# Surrogate-model predictions for real and hypothetical materials

We ran ML-r2SCAN+rVV10 on Cs$_2$Hg$_3$Si$_2$S$_8$ (P-1, triclinic) and found that its hole mass is 2.2 m_e.
We ran ML-r2SCAN+rVV10 on NaSnP (P3m1, trigonal) and found that its hole mass is 0.5 m_e.